Estimates for ideal, clean interfaces

At the surrogate r2SCAN+rVV10 level, P-6m2 TaN(11-20) on Fm-3m YN(100) (remark: this method failed a lab check: work of separation) shows a separation work of 2.08 J/m2.

According to surrogate r2SCAN+rVV10, ThTe (110) [Pm3̄m] deposited on TaSi₂ (101̄0) [P6₄22] has a separation work of 2.55 J/m2.

At the surrogate r2SCAN+rVV10 level, Pm-3n Cr3Si(100) on P6/mmm CoSn(0001) shows a separation work of 4.56 J/m2.

At the surrogate r2SCAN+rVV10 level, I-4 Ti3Ge(101) on R-3m B6P(01-12) (remark: this method failed a lab check: work of separation) shows a separation work of 3.81 J/m2.